Ag$_3$KSe$_2$ in No. 12 by ML-DFT (r2SCAN) -> conduction-band effective mass 0.167 m₀